4H-SiC covered by a-Ti0.7Al0.3O1.85
functional: ML-r2SCAN with hybrid band edges
remark: a learned potential made the glass; this method failed a lab check
electron barrier: -0.23 eV

SrTi0.25Ge0.75O3–AgTaO3 heterointerface grown on La0.5Y0.5ScO3(001)
functional: an ML model of a dielectric-dependent hybrid+SOC
remark: this method failed a lab check
electron barrier from the first layer into the second: -0.11 eV

CdNaF3 (space group R3c, no. 161)
functional: ML-r2SCAN
mean electron mass: 0.52 m_e

Si0.375Ge0.625/Si0.8125Ge0.1875 on Si0.5Ge0.5(001)
functional: ML-HSE06+SOC
remark: this method failed a lab check
electron barrier from the first layer into the second: -0.38 eV

Ru (0001)/ZnWO4 (010) (wolframite type) interface
functional: ML-r2SCAN+rVV10
remark: this method failed a lab check
work of separation: 1.35 J/m²

amorphous Y49Si36Pt15 oxide
functional: ML-r2SCAN
remark: a learned potential made the glass
formation energy: -3.17 eV/atom

HfO2 (space group Fm-3m, no. 225), Hf vacancy, at the chemical potential limit most favorable to the defect
functional: ML-r2SCAN with HSE06 band edges
remark: further charges may be stable
formation energy with Fermi level in mid gap: 1.68 eV

TlRb2F5 (space group C2/m, no. 12)
functional: ML-HSE06
estimated band gap: 5.10 eV

NbTiHfSe4 (space group C2/m, no. 12)
functional: ML-r2SCAN+rVV10
energy of formation: -1.28 eV/atom

Rb4WS5 (space group P21/m)
functional: ML-r2SCAN
energy of formation: -1.15 eV/atom

BaZn2BeO4 (space group I-42m), (001) surface, from the bulk band edges
functional: ML-r2SCAN
ionization energy: 3.54 eV

ZrIr3 (110) [Pm-3m]/AgGaSe2 (110) [I-42d] Schottky contact
functional: ML-r2SCAN+rVV10 with HSE06 band edges
remark: this method failed a lab check
electron barrier: 0.28 eV